Rough figures, taken from calculations and perturbed at random

Formula; Space group; Case; Functional; Remark; Result
cubic indium oxide; -; complex of C at the O position and W at the In position; approximate HSE06; "C_O–W_In(+5) has rearranged away from the named sites; the host may rearrange around C_O–W_In(+5); C_O–W_In(+5) may not be converged; a level of C_O–W_In may be missing"; transition level (3+/5+) above E_v 0.57 eV
4H-SiC; P63mc; vacancy of C next to a vacancy of C; approximate HSE06; -; triple donor level (2+/3+) above E_v 0.37 eV
fluorite calcium fluoride; -; complex of O at the F position and H in an interstitial position; approximate HSE06; -; double donor level (+/2+) above E_v 0.83 eV
cubic yttrium oxide; Ia-3; complex of N at the O position and the O vacancy; approximate HSE06; N_O–v_O(+5) may not be converged; transition level (4+/5+) above E_v 0.11 eV